Output of a DFT surrogate for materials that may not exist:

crystal; space group; case; theory; remark; result
TiVN; P4/nmm, tetragonal; (001) slab; ML-DFT-r2SCAN; -; adsorption energy of F by r2SCAN -1.32 eV
In0.375Al0.625As0.5625P0.4375/Zn0.375Cd0.625S on In0.25Al0.75As(001); -; -; ML-HSE06 with spin–orbit coupling; this method failed a lab check; hole barrier from the first layer into the second 0.97 eV
Rb2CaEuBi2; P-4m2; -; ML-DD-RSH-CAM with spin-orbit coupling; -; predicted band gap 1.95 eV
BaPt(AsO₄)₂; C2/m, monoclinic; -; ML-DFT-r2SCAN; -; electronic permittivity 3.82
Ir(111)/wurtzite-structured AlN(101̄0) stack; -; -; ML-r²SCAN+rVV10; this method failed a lab check; work of separation 2.72 J/m²
pyrochlore La₂Sn₂O₇; -; -; ML-DFT-HSE06; -; predicted band gap 4.41 eV
Zr₇Nb₈ZnIn₂; I4/mmm, tetragonal; (100) slab; ML-r²SCAN+rVV10; -; work function 4.04 eV
gallium-antimony-tellurium glass (33 at.% Ga, 10 at.% Sb and 57 at.% Te); -; -; ML-r²SCAN+rVV10; a learned potential made the glass; Young's modulus 28.3 GPa
Cr₆Fe₆Co₅; I4/mmm, tetragonal; (107) slab; ML-DFT-r2SCAN; -; surface energy 2.59 J/m2
TbZn₂In; Fm3̄m, cubic; -; ML-DFT-PBEsol; -; shear modulus 37.8 GPa
iron-chromium-boron glass (60 at.% Fe, 19 at.% Cr and 21 at.% B); -; -; ML-DFT-r2SCAN; a learned potential made the glass; density 7.12 g/cm³
Cs₂SbAs₂; Fmmm, orthorhombic; As-site vacancy (V(As)), defect formation energy minimized over growth conditions; ML-r²SCAN+rVV10 with HSE06 band edges; further charges may be stable; formation energy with Fermi level in mid gap 0.81 eV
CrMoO3; R3c; O vacancy, in the growth that favours it most; ML-r²SCAN with HSE06 band edges; further charges may be stable; formation energy with Fermi level in mid gap 2.22 eV
Sm2MgZnC5N10; P1; -; ML-r²SCAN and r²SCAN+rVV10; -; static permittivity 9.5
Ag3Sn on InAlP2(001); -; -; ML-r²SCAN with HSE06 band edges; this method failed a lab check; electron barrier 1.30 eV
ZnBeO₂; I4̄2d, tetragonal; (110) slab; ML-DFT-r2SCAN; -; ionization energy 6.61 eV